Learned estimates of DFT results for known or invented materials (not calculations):

1. BaSe in Fm3̄m, No. 225, Ba diffusion via vacancies, ion charge: 2, path: the easiest: ML-r²SCAN+rVV10 on a learned potential's paths migration energy 1.78 eV
2. C₂₂H₂₄CuN₄O₄ in P1̄, No. 2, C diffusion via vacancies, ion charge: 3, path: the easiest: ML-HSE06 on a learned potential's paths migration energy 1.10 eV
3. Cu7Ga in Fm-3m, Cu migration by the vacancy mechanism, path: the easiest: ML-r²SCAN on a learned potential's paths migration energy 0.68 eV
4. Y₅ZnSi₃Ge₃ in P1, No. 1, Si diffusion via vacancies, path: the easiest: ML-r²SCAN on a learned potential's paths migration energy 1.00 eV
5. Cs₂Te₃ in Cmc2₁, No. 36, Cs diffusion via vacancies, ion charge: 1, path: the easiest: ML-r²SCAN+rVV10 on a learned potential's paths migration energy 0.41 eV
6. Sr₂CaWN₄ in Fddd, No. 70, Ca diffusion via vacancies, ion charge: 2, path: the easiest: ML-HSE06 on a learned potential's paths migration energy 2.39 eV
7. ordered Cd₀.₅Mg₀.₅Se in P4̄m2, No. 115, Mg diffusion via vacancies, ion charge: 2, path: the easiest: ML-HSE06 on a learned potential's paths migration energy 0.97 eV
8. Sr₅P₃Pt₃Br₇O₁₂F₆ in P1̄, No. 2, migration of the Sr interstitial, ion charge: 2, path: the easiest: ML-r²SCAN on a learned potential's paths migration energy 1.42 eV
9. LaTaN₃ in C2/m, No. 12, N diffusion via vacancies, path: the easiest: ML-r²SCAN on a learned potential's paths migration energy 1.17 eV
10. CaZrO₃ in Pnma, No. 62, Ca diffusion via vacancies, ion charge: 2, path: the easiest: ML-HSE06 on a learned potential's paths migration energy 2.78 eV
11. Cs₂TaCo₆Ge₁₀ in I4cm, No. 108, Ge diffusion via vacancies, path: the easiest: ML-r²SCAN on a learned potential's paths migration energy 1.11 eV
12. Y2Mn2O7 in Fd-3m, Y migration by the vacancy mechanism, charge: 3, path: the easiest: ML-r²SCAN+U on a learned potential's paths migration energy 2.98 eV
13. SrPdZn₃ in P4/nmm, No. 129, Sr diffusion via vacancies, path: the easiest: ML-r²SCAN on a learned potential's paths migration energy 1.03 eV
14. Ba7Ca2 in P-62m, Ba migration by the vacancy mechanism, path: the easiest: ML-r²SCAN on a learned potential's paths migration energy 0.39 eV
15. BiAs in F4̄3m, No. 216, migration of the As interstitial, path: the easiest: ML-r²SCAN+rVV10 on a learned potential's paths migration energy 0.32 eV
16. Cs₂Cr₃Se₄ in Cm, No. 8, Cs diffusion via vacancies, ion charge: 2, path: the easiest: ML-HSE06 on a learned potential's paths migration energy 0.47 eV
17. LiAlSe₂ in I4̄2d, No. 122, migration of the Li interstitial, ion charge: 1, path: the easiest: ML-HSE06 on a learned potential's paths migration energy 0.37 eV
18. TiPtSi in F-43m, Si migration by the interstitial mechanism, path: the easiest: ML-HSE06 on a learned potential's paths migration energy 1.37 eV
19. YCoTeO₆ in P312, No. 149, Y diffusion via vacancies, ion charge: 3, path: the easiest: ML-HSE06 on a learned potential's paths migration energy 3.12 eV
20. Ba₉Ca₃P₄RhAu₃ in P321, No. 150, Au diffusion via vacancies, path: the easiest: ML-r²SCAN on a learned potential's paths migration energy 1.43 eV
21. Ti₈MnSb₇W₈ in C2, No. 5, migration of the Sb interstitial, path: the easiest: ML-r²SCAN on a learned potential's paths migration energy 0.95 eV
22. IrSbAs in P21/c, As migration by the interstitial mechanism, path: the easiest: ML-r²SCAN on a learned potential's paths migration energy 1.05 eV
23. ZnCO₃ in R3̄, No. 148, Zn diffusion via vacancies, ion charge: 2, path: the easiest: ML-r²SCAN on a learned potential's paths migration energy 0.96 eV
24. SnI₂ in Pnma, No. 62, I diffusion via vacancies, ion charge: -1, path: the easiest: ML-HSE06 on a learned potential's paths migration energy 0.42 eV